Estimates, from a fitted model

Columns: ML-estimated Debye temperature [K]; ML-estimated highest Γ-point phonon frequency [cm⁻¹]
LaAs2Ir (P4/nmm, #129): 271 228
KNi2Au: 191 281
Al0.81Fe0.09Mg0.03Zn0.07 (Fm-3m, #225): 476 373
K3Ca6As6Pd2Rh6: 234 303
Cu4InTi: 337 279
Ta0.97Zr0.03: 258 191
K2Ba3As3: 179 174
S2P (Pmma, #51): 205 636
Fe0.92Cr2O2.4S1.6: 435 570
CuSn(BO3)2: 559 1298
Mn2Si0.91C0.98Sb0.02: 600 712
MgAsPd2: 208 261
NbTaTeMn: 228 286
MgCr1.1Rh0.9O4: 525 663
Nd2Pt2.64In0.36: 205 184
F-43m YbAgCu2.4Pd1.6: 258 252
TbBiSeSO: 215 460
ScAgGeSe3: 218 284
K3SmBr6: 142 187
SmNi0.702Si0.078Bi2.08: 183 220
Nd0.72Er0.28Rh2B2C: 365 1109
DyGa2Ir3: 317 283
LiAgB8S13: 289 986
DyB2Ru: 483 661